* Pt2Se2SO [Pnma], Al on the Pt site (Al_Pt): ML-DD-RSH-CAM (remark: further charges may be stable) acceptor level (0/−) above Ev 0.42 eV
* Ca2GeO4 (dicalcium germanate) [I4/mmm], Li on the Ca site (Li_Ca): ML-r2SCAN with HSE06 band edges (remark: further charges may be stable) acceptor level (0/−) above Ev 1.06 eV
* MgMoO4 (magnesium molybdate) [P2/c], Nb on the Mo site (Nb_Mo): ML-DD-RSH-CAM (remark: further charges may be stable) acceptor level (0/−) above Ev 2.02 eV
* LiBiMgO4 [Cmce], Bi antisite on the Mg site (Bi_Mg): ML-r2SCAN with HSE06 band edges (remark: further charges may be stable) acceptor level (0/−) above Ev 2.56 eV